C15H10ClN3O5 [P-1]; ML-r2SCAN (remark: without LO-TO splitting); highest zone-center phonon frequency: 3139 cm⁻¹
AgCu2Al3 [Cmcm]; ML-r2SCAN; estimated band gap: 0.00 eV